Surrogate-model predictions for real and hypothetical materials.

crystal; symmetry; method; Debye temperature θ_D from the average phonon frequency [K]
triclinic RbGa4AuSe3S6; P-1; ML-r²SCAN+rVV10; 357
orthorhombic Pb2Cu3O2(NO3)2(WO3)2; Cmc2_1; ML-r²SCAN+rVV10; 781
tetragonal Ag2ScAlSe4; I-4; ML-r²SCAN+rVV10; 295
rhombohedral TlPrS2; R-3m; ML-r²SCAN+rVV10; 264
monoclinic C10H8WO6; C2/c; ML-r²SCAN+rVV10; 1961
orthorhombic CsK3ZnO3; C222_1; ML-r2SCAN; 370
orthorhombic MgV2O5; Cmcm; ML-r²SCAN+U; 784
orthorhombic SbAsTe3; Pnma; ML-r2SCAN; 185
hexagonal GeC; P6_3mc; ML-r2SCAN; 913
orthorhombic CsErTiS4; P2_12_12_1; ML-r²SCAN+rVV10; 371
orthorhombic TiGe; Pnma; ML-r2SCAN; 401
monoclinic KBi(CO3)2; C2/c; ML-r2SCAN; 979
YMn4Ge6; I-42m; ML-r2SCAN; 328
Ca3Y4Ti2Rh6; Amm2; ML-r2SCAN; 267
SbS2; P-1; ML-r²SCAN+rVV10; 355
monoclinic YAg3Bi2Se6; C2/m; ML-r2SCAN; 182
RbAsH8PdC8S8; I4/mcm; ML-r²SCAN+rVV10; 1474
hexagonal CaAg3In2; P6_3/mmc; ML-r2SCAN; 194
monoclinic C8H4Cl2CuN2S4; C2/m; ML-r²SCAN+rVV10; 1513
Ti3V6B6C4; P6/mmm; ML-r2SCAN; 918
monoclinic Sr4La2OsSbO12; C2/m; ML-r2SCAN; 555
LiTiO(AsO4); Pnma; ML-r2SCAN; 785
tetragonal Ba2LaO4; I4/mmm; ML-r²SCAN+U; 365
BeTiN2; P4/mmm; ML-r2SCAN; 911